These calculated values have been blurred a little, so none is exact.

Evaluating the segregation energy from bulk In₀.₂₅Ga₀.₇₅As for the In₀.₂₅Ga₀.₇₅As/GaAs(001) heterostructure with an interfacial As atom replaced by Te (impurity sheet density 1.56×10¹⁴ cm⁻²) with approximate hybrid DFT (HSE06) gives about 0.09 eV.
With exchange and correlation described by approximate HSE06 + spin-orbit coupling, the ΔΦ_Bn for Sb for Ge in plane 4 (site 3, with 1 Ge and 3 Si as neighbours) at a contact of amorphous Ti0.50(Si,Ge)0.50 on Si0.5Ge0.5, sample 4 is about -0.50 eV.
The approximate DFT (r2SCAN) functional places the lowest energy found at a separation of 3.86 Å relative to the nearest-neighbor pair (charge state +2) for a defect pair of a Cl dopant on an O site and a Zr dopant on an Al site (Cl(O)–Zr(Al)) in sapphire (Al₂O₃) at 0.2 eV.
Turning to the 2D heterostructure SrFI/HfS₂ (remark: this method failed a lab check: barrier for holes), the approximate r²SCAN+rVV10 with HSE06 band edges valence band discontinuity ΔE_v (positive if higher in HfS₂) amounts to 0.12 eV.
The entry for a defect pair of a C dopant on an O site and a C dopant on an O site (C(O)–C(O)) in baddeleyite-type HfO₂ (remark: a level of C_O–C_O may be missing) records the approximate hybrid DFT (HSE06) complex binding energy (C(O)′ + C(O)′ → (C(O)-C(O))′′, energy released on pairing) as 2.58 eV.
Going by approximate r²SCAN+rVV10 with HSE06 band edges, the valence band discontinuity ΔE_v (positive if higher in MoTe₂) for a film of hexagonal MoTe₂(0001) on trigonal La₂O₃(0001) should be about 0.9 eV.
Here the valence band discontinuity (barrier for holes) for amorphous Zr0.8Y0.2O1.9 on Ge (remark: a learned potential made the glass; this method failed its lab check) is given by approximate r²SCAN with hybrid band edges as 2.75 eV.
If you need the energy on the substitutional site in the interior of Si relative to the main interface site for indium occupying Ge or Si lattice sites at the interface of germanium on (110)-oriented silicon (impurity sheet density 1.59×10¹⁴ cm⁻²), approximate DFT (r2SCAN) gives 0.40 eV.
Modelling F on O's site next to Sc on Hf's site in monoclinic HfO2 (P21/c) (remark: at or just beyond a band edge in HSE06) with approximate PBE0, one finds that the (-/2-) CTL above the VBM is 6.01 eV.
For the conduction band discontinuity ΔE_c (positive if higher in BaCu₄S₃) for a film of orthorhombic BaCu₄S₃(010) on cubic GaSb(110), the approximate r²SCAN+rVV10 with HSE06 band edges value is -0.06 eV.
Next is P in place of As at the interface of Al0.25Ga0.75As on GaAs(001) (1.56×10¹⁴ per cm²), where approximate hybrid DFT (HSE06) puts the segregation energy from bulk GaAs at about -0.06 eV.
